Estimates, from a fitted model

Table. ML-estimated band gap [eV].
Gd6SeO12: 4.2
BrMnO4P: 2.3
Cd3.2Zn0.8Sb3: 0.49
La(InO2)3: 3.2
Na2.8Li0.2InS3 (C2/c): 3.1
Cs3Tb1.44Sb0.56Br9 (P-3m1): 3.4
SrZnSnSe4: 2.1
Ba2.9Sr0.1GeO: 0.58
Rb2VTlS4: 2.0
MnVSeO: 1.4
MnCl0.08F1.92: 9.1
S2Pd0.07Mo0.93: 1.7
Ca4TiAs4: 1.0
Co6In32Te21: 0.36
CsTa3S2O12: 3.9
Hg2SmInTe5: 0.9
KBeSb: 1.4
La3YCuSe7: 1.6
Er3Mo4O16F: 3.5
Li0.46Na0.54AsS2: 2.1
P3FeBr3N3Cl6: 2.6
SmPSe4: 1.9
BaYb2Al6Cd3Se16: 2.2
SbSeCl: 2.0
Sb0.4Sc0.6TiO4: 3.4
Sr3Ta2ZnO9: 4.5
BaY2O6: 4.4
Se0.92Al0.08 (P3_121): 1.7
AlSe4Ta (I-4): 1.4
RbSmS1.94Se0.06: 3.5
KGaTe2: 1.6
Ca0.92Sr0.08O: 6.6